At the ML-r2SCAN+rVV10 level, C13H9CoSO5 in P-1 shows an electron band mass of 10 mₑ. At the ML-r2SCAN+rVV10 level, Li2La3Sn3Se10 (lithium lanthanum tin selenide) in P21/c, #14 shows an average LTC at 300 K excluding isotope scattering, from r2SCAN Boltzmann transport calculations of 0.7 W/(m K). According to ML-DFT-r2SCAN, Na2TiOTe2 in P21/c, #14 has a static relative permittivity of 10. At the ML-r2SCAN+U level, CrPO4·H2O in C2/c, #15 shows a bulk modulus of 88 GPa. According to ML-r2SCAN with HSE06 band edges, phosphorus on the cadmium site in cadmium germanium diphosphide (CdGeP2) in I-42d, #122 (remark: further charges may be stable) has a (0/-1) level relative to the valence band maximum of 1.1 eV. At the ML-DFT-r2SCAN level, the (112) face of Y-Mg compound YMg7 in Cmce, #64 shows a work function φ of 3.6 eV. According to ML-DFT-r2SCAN, non-crystalline Sc-B-O-N (cation ratio Sc:B = 77:23, N/(N+O) = 0.8) (remark: a learned potential made the glass) has an ε(0) of 21. According to an ML model of a dielectric-dependent hybrid + SOC, the interface of β-Al0.75In0.25GaO3 with β-(Al0.625Ga0.375)2O3, (−201) orientation, at the in-plane lattice constant of β-Al0.75In0.25GaO3 (remark: this method failed a lab check) has a ΔEv (β-Al0.75In0.25GaO3 relative to β-Al1.25Ga0.75O3) of 0.3 eV. According to ML-r2SCAN+rVV10, the (2-1-13) face of MgZr2SnSe6 (magnesium zirconium tin selenide) in R3, #146 has an E_surf of 0.5 J m⁻². At the ML-r2SCAN+rVV10 level, NiAl(110)/single-layer WSi2N4 shows an unrelaxed separation energy per unit area of 0.3 J m⁻². According to ML-r2SCAN+rVV10, Rb3In4AgGe4Te12 in P2, #3 has an average LTC at 300 K excluding isotope scattering, from r2SCAN Boltzmann transport calculations of 0.4 W/(m K). According to ML-DFT-r2SCAN, Ge(001) covered by Pt3Sn has an interfacial energy σ of -0.2 J m⁻². At the ML-r2SCAN+rVV10 level, amorphous La49Cu37Ge14 oxide (remark: a learned potential made the glass) shows a ρ of 5.9 g/cm3. At the ML-r2SCAN with HSE06 band edges level, a titanium atom occupying a hafnium lattice site in hafnium disulphide (HfS2) in C2221, #20 (remark: further charges may be stable) shows a (0/-1) level relative to the valence band maximum of 1.6 eV. According to ML-HSE06 + SOC, the interface of GaAsSb (50% Sb) with InAlP (37.5% In), (110) orientation, at the in-plane lattice constant of GaAs (remark: this method failed a lab check) has a ΔEv (GaAs0.5Sb0.5 relative to In0.375Al0.625P) of 1.5 eV. At the ML-DFT-r2SCAN level, the Ta-Nb-W-Mo compound TaNb2W3Mo6 in Immm, #71 shows an estimated energy band gap of 0.0 eV. According to ML-r2SCAN+rVV10, the (102) BiP2O6F surface in P42/mcm, #132 has a valence band maximum below the vacuum level of 7.7 eV. At the ML-r2SCAN, without spin-orbit coupling, over all directions level, ZnHfN2 in P3m1 shows an electron band mass of 1.1 mₑ. At the ML-r2SCAN+rVV10 level, the Pb(111)/LiAlO2(100) (γ-LiAlO2 type) interface (remark: this method failed a lab check) shows a work of separation W_sep of 0.3 J m⁻². At the ML-DFT-HSE06 level, the (101) face of Ca4SnAs4 (calcium tin arsenide) in P212121, #19 (from the bulk band edges) shows a valence band maximum below the vacuum level of 3.6 eV. At the ML-r2SCAN with HSE06's shift level, amorphous Se77Ti23 oxide (remark: a learned potential made the glass; this method failed a lab check) shows an estimated Tauc band gap of 4.0 eV. At the ML-r2SCAN+rVV10, from the Fermi surface level, Ni3AsSe in Pmc21, #26 shows a mean plasma frequency of 3.3 eV. At the ML-DFT-r2SCAN level, Ba4TaN4 (barium tantalum nitride) in C2/m, #12 shows an estimated energy band gap of 0.0 eV. At the ML-DD-r2SCANH with spin-orbit coupling level, SrAu2SnSe4 (strontium gold tin selenide) in I222, #23 shows an estimated energy band gap of 1.6 eV. At the ML-DFT-r2SCAN level, the (001) surface of Li3InS3 in P21/c (from the bulk band edges) shows a valence band maximum below the vacuum level of 5.9 eV. At the ML-DFT-r2SCAN level, Sc4Nb6Al3Ru11Rh2 in P4mm, #99 shows a shear modulus μ of 101 GPa. According to ML-r2SCAN+rVV10, amorphous Ti62Ba19Nb19 oxide (remark: a learned potential made the glass) has a ρ of 4.4 g/cm3. At the ML-DFT-HSE06 level, C13H9CoNO5 in C2/c, #15 shows an estimated energy band gap of 3.3 eV. According to ML-DFT-r2SCAN, BaSrMgTeO6 in F-43m, #216 has a valence-band hole effective mass of 2.0 mₑ. At the ML-r2SCAN+rVV10 with HSE06 band edges level, Pb(110)/single-layer MoSSe (S side down) (remark: this method failed a lab check) shows an n-type SBH of 0.2 eV. At the ML-DFT-r2SCAN level, a neutral calcium monovacancy in SrCa2TcRu2Br18 in R-3, #148 (Ca-rich limit) shows a formation energy E_f of 7.1 eV. At the ML-DFT-r2SCAN level, K2ThSi2O6 in C2/m shows a valence-band hole effective mass of 1.4 mₑ.